{"compound": "non-crystalline Hf₀.₅₄Zr₀.₃₇Lu₀.₀₉O₁.₉₅₅", "method": "ML-r2SCAN+rVV10", "remark": "a learned potential made the glass", "Young modulus [GPa]": 143}
{"compound": "tetragonal Na₂CaSiO₄ (sodium calcium orthosilicate)", "space_group": "I-4", "method": "ML-HSE06", "estimated bandgap energy [eV]": 5.52}
{"compound": "non-crystalline W₀.₉₄Sn₀.₀₆O₂.₉₄", "method": "ML-r2SCAN+rVV10", "remark": "a learned potential made the glass", "energy of formation from the elements [eV/atom]": -2.19}
{"compound": "tetragonal YPd₅Al₂ intermetallic", "space_group": "I4/mmm", "method": "ML-r2SCAN", "shear modulus G [GPa]": 64}
{"compound": "Al (100)/1L-GaS junction", "method": "ML-r2SCAN+rVV10", "work per unit area to rigidly separate the interface [J/m2]": 0.27}
{"compound": "hexagonal YSi₂ (10-10)/ReO3-type ScF₃ (110) interface", "method": "ML-r2SCAN+rVV10 with HSE06 band edges", "remark": "this method failed a lab check", "E_c − E_F at the interface [eV]": 2.15}
{"compound": "triclinic La₄Ho₃In₂Ga₂Sn₄", "space_group": "P1", "system": "(101) surface", "method": "an ML model of the study of adsorption in HSE06 (starting from r2SCAN's structures)", "adsorption energy E_ads of H at the HSE06 level [eV]": -0.75}
{"compound": "Ag2ZnSiS4", "space_group": "I-4", "method": "ML-HSE06", "high-frequency dielectric constant ε_∞": 5.46}